Properties predicted by machine learning for real and hypothetical materials (not calculations)

When interstitial H in HfO2 [P21/c] (in the growth that favours it most) is calculated with ML-r²SCAN with HSE06 band edges (remark: further charges may be stable), the formation energy with Fermi level in mid gap is 1.08 eV.

We ran an ML model of the study of a defect (r²SCAN, against HSE06's band edges) on the point defect Cl(O) in Bi1 O9 V3 [#11] (remark: further charges may be stable) and found that its defect's formation energy in mid-gap, under the growth that favours it is 0.69 eV.

We ran ML-r²SCAN+rVV10 with HSE06 band edges on the point defect V(Sn) in Ca2 Sn1 Sr1 Te4 [#139] (in the growth that favours it most) (remark: further charges may be stable) and found that its formation energy with Fermi level in mid gap is -0.31 eV.

We ran ML-r²SCAN with HSE06 band edges on the point defect V(O) in Bi2 Nb1 O9 Sc1 Ta1 [#1] (in the growth that favours it most) (remark: further charges may be stable) and found that its formation energy with Fermi level in mid gap is 2.16 eV.

When Na on K's site in K5Na3W4O16 [P1] (in the growth that favours it most) is calculated with ML-r²SCAN with HSE06 band edges (remark: further charges may be stable), the formation energy with Fermi level in mid gap is 0.05 eV.

When the point defect V(O) in Hf1 O4 Sr2 [#139] (in the growth that favours it most) is calculated with ML-r²SCAN with HSE06 band edges (remark: further charges may be stable), the formation energy with Fermi level in mid gap is -1.36 eV.

We ran ML-r²SCAN with HSE06 band edges on the point defect Ti(V) in La1 O9 V3 [#11] (in the growth that favours it most) (remark: further charges may be stable) and found that its formation energy with Fermi level in mid gap is 1.75 eV.

When the point defect V(O) in palladium aluminate (PdAl2O4) [#122] is calculated with an ML model of the study of a defect (r²SCAN, against HSE06's band edges) (remark: further charges may be stable), the defect's formation energy in mid-gap, under the growth that favours it is 3.20 eV.

We ran an ML model of the study of a defect (r²SCAN+rVV10, against HSE06's band edges) on the point defect Cu(i) in Ag1 In3 Sb2 Te2 [#115] (remark: further charges may be stable) and found that its defect's formation energy in mid-gap, under the growth that favours it is 0.90 eV.

We ran an ML model of the study of a defect (r²SCAN, against HSE06's band edges) on the point defect O(Ge) in Ge1 In2 Mg1 N4 [#121] (remark: further charges may be stable) and found that its defect's formation energy in mid-gap, under the growth that favours it is 6.18 eV.

When the point defect N(O) in Bi1 La1 O3 [#161] is calculated with an ML model of the study of a defect (r²SCAN, against HSE06's band edges) (remark: further charges may be stable), the defect's formation energy in mid-gap, under the growth that favours it is 2.82 eV.

When the point defect P(Cr) in Cr2 Np1 Rb2 S6 [#12] (in the growth that favours it most) is calculated with ML-r²SCAN+rVV10 with HSE06 band edges (remark: further charges may be stable), the formation energy with Fermi level in mid gap is 1.30 eV.

When the point defect F(O) in magnesium metasilicate (MgSiO3) [#62] (in the growth that favours it most) is calculated with ML-r²SCAN with HSE06 band edges (remark: further charges may be stable), the formation energy with Fermi level in mid gap is 0.83 eV.

When interstitial As in Cs2KGaAs2 [Ibam] (in the growth that favours it most) is calculated with ML-r²SCAN+rVV10 with HSE06 band edges (remark: further charges may be stable), the formation energy with Fermi level in mid gap is 1.21 eV.

We ran ML-r²SCAN+rVV10 with HSE06 band edges on the point defect O(Se) in In6 Se7 [#11] (in the growth that favours it most) (remark: further charges may be stable) and found that its formation energy with Fermi level in mid gap is 0.92 eV.

We ran ML-r²SCAN with HSE06 band edges on the point defect F(O) in Ca2 Hf1 O4 [#55] (in the growth that favours it most) (remark: further charges may be stable) and found that its formation energy with Fermi level in mid gap is -1.08 eV.